Formula; Symmetry; Theory; Result
HfMgSc2P3N; F-43m; ML-r²SCAN; unscreened plasma frequency 1.3 eV
W2MnB2 (tungsten manganese boride); No. 65; ML-r²SCAN; unscreened plasma frequency 4.3 eV
La4SiNPo2; No. 10; ML-r²SCAN; unscreened plasma frequency 2.3 eV
Er3Ga8AgPd intermetallic; No. 164; ML-r²SCAN; unscreened plasma frequency 3.8 eV
PdPt3In2Bi6 intermetallic; No. 164; ML-r2SCAN+rVV10; unscreened plasma frequency 4.8 eV
IrNaAs; P21/c; ML-r²SCAN; unscreened plasma frequency 1.7 eV
Sr2Au4In3Zn intermetallic; No. 115; ML-r²SCAN; unscreened plasma frequency 5.0 eV
NbNiAl; Imma; ML-r²SCAN; unscreened plasma frequency 3.2 eV
La4MgZn2 intermetallic; No. 166; ML-r²SCAN; unscreened plasma frequency 2.6 eV
Rh2Co7Al23Gd7La3; No. 63; ML-r²SCAN; unscreened plasma frequency 2.0 eV
Cu8FeGaTi3Ta3; No. 123; ML-r²SCAN; unscreened plasma frequency 3.6 eV
ScRuSn2 intermetallic; No. 139; ML-r²SCAN; unscreened plasma frequency 4.4 eV
Ta6Mo4RuAu2; I4/mmm; ML-r²SCAN; unscreened plasma frequency 3.7 eV
Ca6Rh2O (calcium rhodium oxide); No. 71; ML-r²SCAN; unscreened plasma frequency 2.3 eV
Bi2Rh6P (bismuth rhodium phosphide); No. 35; ML-r²SCAN; unscreened plasma frequency 2.7 eV
CrMnAl intermetallic; No. 44; ML-r²SCAN; unscreened plasma frequency 2.6 eV
ZrSc3In6Pd4; C2/m; ML-r²SCAN; unscreened plasma frequency 3.1 eV
La2Ni6AlB (lanthanum nickel aluminum boride); No. 107; ML-r²SCAN; unscreened plasma frequency 2.8 eV
Co3NiGe2; P6/mmm; ML-r2SCAN, from the Fermi surface; mean free-carrier plasma frequency ω_pl 3.3 eV
MgZrAg4 intermetallic; No. 123; ML-r²SCAN; unscreened plasma frequency 4.6 eV
Ga2In8Al; P4/mmm; ML-r²SCAN; unscreened plasma frequency 7.9 eV
RuZnSi4; Cccm; ML-r²SCAN; unscreened plasma frequency 2.2 eV
Ca4Ag3 intermetallic; No. 12; ML-r²SCAN; unscreened plasma frequency 3.6 eV
RhGa4 intermetallic; No. 166; ML-r²SCAN; unscreened plasma frequency 5.9 eV
Co2TiIn intermetallic; No. 225; ML-r2SCAN, from the Fermi surface; mean free-carrier plasma frequency ω_pl 3.6 eV
SrRh3Zn2 intermetallic; No. 191; ML-r²SCAN; unscreened plasma frequency 4.2 eV
Th2Ni5B4; C2/m; ML-r²SCAN; unscreened plasma frequency 2.9 eV
MnPd3Ga4 intermetallic; No. 123; ML-r²SCAN; unscreened plasma frequency 5.7 eV
Sr3CuZn2Si3 (strontium copper zinc silicide); No. 63; ML-r²SCAN; unscreened plasma frequency 2.8 eV
Ca2Ag5Sn4Ge (calcium silver tin germanide); No. 38; ML-r²SCAN; unscreened plasma frequency 4.0 eV
Zn5Al; Cmmm; ML-r²SCAN; unscreened plasma frequency 9.9 eV
RhAg12Au3 intermetallic; No. 123; ML-r²SCAN; unscreened plasma frequency 6.0 eV